Throughout this document, values are a machine-learned model's estimates of what the named functional would produce, not calculations or measurements. Some random noise has been added.

Based on ML-predicted HSE06, the defect-pair binding energy (all species neutral, positive for attraction) for the first-neighbour pair formed by the P_Mo substitutional defect and the Bi-on-Mo substitution in MoTe2 monolayer is estimated at about 1.0 eV.
Property: total cluster binding energy; system: the dopant-decorated vacancy B2AsV in diamond-cubic Ge (Fd-3m) (remark: all defects neutral); ML-predicted HSE06 value: about 1.7 eV.
[ML-predicted HSE06] The interstitial binding energy (relative to the existing neutral cluster and a distant neutral interstitial, positive if bound) for one C atom in an interstitial position held at a dopant-vacancy complex of composition Be4V in diamond-cubic Ge is 3.4 eV.
For WSe2 monolayer containing the Pd-on-W substitution and Cl substituting for Se as nearest neighbours, the ML-predicted HSE06 neutral binding energy (referenced to the two isolated neutral defects, positive if pairing is favoured) is 2.2 eV.
The ML-predicted HSE06 data give the binding energy for neutral pair from neutral constituents (positive if bound) for a substitutional molybdenum impurity at the gallium site paired with a molybdenum interstitial defect in zinc-blende gallium antimonide (F-43m, No. 216) as 1.54 eV.
The binding energy for neutral pair from neutral constituents (energy released on pairing) obtained with ML-predicted HSE06 for O on S's site next to interstitial F in 2H-MoS2 (P63/mmc) is 0.7 eV.
At the ML-predicted r²SCAN level, the segregation energy (best interface site versus semiconductor bulk, negative values favour pile-up) for the NiGe (MnP type)/Si (110) heterointerface hosting an extra Co atom between lattice sites (remark: an idealized interface) is -1.26 eV.
Using ML-predicted HSE06, we find that the E$_b$ (positive = bound) for neutral pair from neutral constituents for a Be–Mg defect pair (BeAl–MgAl) in zinc-blende AlAs (F$\bar{4}$3m, no. 216) is 0.3 eV.
At the ML-predicted HSE06 level, the binding energy (positive if they attract) (between neutral defects) for Na on Ga's site next to Se on N's site in wurtzite GaN (P63mc) is 3.6 eV.
The ML-predicted r²SCAN+rVV10 value of the work of adhesion (energy per area to part the interface into relaxed surfaces, leaving the impurity where the energy is lower) for a film of Hf (0001) on Hf-terminated HfB2 (0001) with 3.4e14 atoms/cm² of C at the interface (remark: this method has passed no lab check, and failed one on pairs that react) is 5.1 J/m2.
Question: For a dopant-vacancy complex of composition In2GaV in α-Ge, what is the total neutral-cluster binding energy in ML-predicted HSE06? Answer: about 2.8 eV.
Checked the ML-predicted r²SCAN segregation energy (energy change on moving the dopant from inside the semiconductor to its most stable interface site) for the N_i defect at the interface between NiSi and Ge (001) (remark: an idealized interface) and got -1.7 eV.
The short answer is that the ML-predicted HSE06 complex binding energy (neutral defects, positive = bound) for F on Si's site next to Zr on Si's site in diamond cubic Si (Fd-3m) is 2.78 eV.
What does ML-predicted HSE06 give for the binding energy for neutral defects (> 0 is attractive) of a pair made of a substitutional Nb dopant and an interstitial Pd atom in silicon-I? about 2.0 eV.
